| Crystal | Method | Density ρ [g/cm³] |
|---|---|---|
| amorphous Si67Al27La6 oxynitride with 36% N | an ML model of a learned potential | 3.02 |
| Si–Y–Al–O–N glass (16.1 at.% Si, 14.5 at.% Y, 8.6 at.% Al, 48.6 at.% O and 12.2 at.% N) | an ML model of a learned potential | 3.76 |
| Si–Mg–Al–Sc–O glass (12.3 at.% Si, 9.9 at.% Mg, 9.1 at.% Al, 8.3 at.% Sc and 60.5 at.% O) | an ML model of a learned potential | 2.90 |
| GeSbTeSe glass (atomic ratio Ge:Sb:Te:Se = 27:29:24:20) | an ML model of a learned potential | 5.44 |
| Al–Ta–Si–O glass (30.6 at.% Al, 4.2 at.% Ta, 3 at.% Si and 62.3 at.% O) | an ML model of a learned potential | 3.65 |
| GaSiSe glass (atomic ratio Ga:Si:Se = 12:13:75) | an ML model of a learned potential | 3.83 |
| Si–Al–Ti–O glass (20.8 at.% Si, 12 at.% Al, 2.5 at.% Ti and 64.7 at.% O) | an ML model of a learned potential | 2.38 |
| GeSiTe glass (atomic ratio Ge:Si:Te = 32:12:56) | an ML model of a learned potential | 4.97 |
| amorphous Al59Ta34Si7 oxide | an ML model of a learned potential | 4.77 |
| amorphous Ge33As17Se50 | an ML model of a learned potential | 4.42 |
| AsTeSe glass (atomic ratio As:Te:Se = 22:57:21) | an ML model of a learned potential | 5.26 |
| Si–Al–Sr–O glass (23.8 at.% Si, 10 at.% Al, 1.8 at.% Sr and 64.4 at.% O) | an ML model of a learned potential | 2.43 |
| Si–Y–O–N glass (27.7 at.% Si, 11.3 at.% Y, 37.8 at.% O and 23.1 at.% N) | an ML model of a learned potential | 3.50 |
| amorphous As89Ta11 oxide | an ML model of a learned potential | 4.03 |
| Mg–Sr–O glass (30.5 at.% Mg, 19.5 at.% Sr and 50 at.% O) | an ML model of a learned potential | 3.65 |
| amorphous As33Ge21Al12S24Te10 | an ML model of a learned potential | 4.07 |
| GaSe glass (atomic ratio Ga:Se = 13:87) | an ML model of a learned potential | 4.24 |
| La–Si–O glass (32.6 at.% La, 6.2 at.% Si and 61.2 at.% O) | an ML model of a learned potential | 5.66 |
| amorphous Si78Sr12Sc10 oxide | an ML model of a learned potential | 2.60 |
| Si–Ca–O glass (30.3 at.% Si, 4.5 at.% Ca and 65.2 at.% O) | an ML model of a learned potential | 2.34 |
| Si–Sr–Al–O glass (20.4 at.% Si, 16.9 at.% Sr, 2 at.% Al and 60.7 at.% O) | an ML model of a learned potential | 3.39 |
| Si–Hf–O glass (31.3 at.% Si, 2 at.% Hf and 66.7 at.% O) | an ML model of a learned potential | 2.44 |
| GeSbSe glass (atomic ratio Ge:Sb:Se = 30:25:45) | an ML model of a learned potential | 5.02 |
| GeSiAsSe glass (atomic ratio Ge:Si:As:Se = 7:8:31:54) | an ML model of a learned potential | 3.94 |